Sr6Ta2O11 (P1) / ML-r²SCAN (remark: without LO-TO splitting) / highest-frequency Γ mode without LO–TO splitting 778 cm⁻¹
La2Pd4Pt2P (R-3m) / ML-r²SCAN / ωp 3.1 eV
Ca2MnInCo10Ge8 (R3m) / ML-r²SCAN / bulk modulus B 115 GPa
Hf2Ta4S7O7 (Pnma), (101) surface plane, from the bulk band edges / ML-r²SCAN / IP 6.4 eV
SrFeCuAs2 (P3m1), neutral As vacancy, As-rich / ML-r²SCAN / defect formation energy 2.6 eV
SrO-ended SrTiO3(001)/Al(001) interface / ML-r²SCAN+rVV10 with HSE06 band edges / Schottky barrier height for electrons 0.1 eV
PdZr4Fe5 (P4/mmm) / ML-r²SCAN / ωp 3.5 eV
Au2As2Se5 (C2/m) / ML-HSE / predicted band gap 0.0 eV
DySc3S6 (P2_1/m), (121) surface plane, from the bulk band edges / ML-r²SCAN (remark: 4f levels left out) / IP 6.2 eV
HfO2 (P42/nmc), Sc on Hf's site, in the growth that favours it most / ML-r²SCAN with HSE06 band edges (remark: further charges may be stable) / defect formation enthalpy with the Fermi energy at midgap -0.4 eV
Hf4NaP (P4/mcc) / ML-r²SCAN / ρ(300 K) 56 μΩ·cm
BaIr2BP (I4mm) / ML-r²SCAN / ρ(300 K) 28 μΩ·cm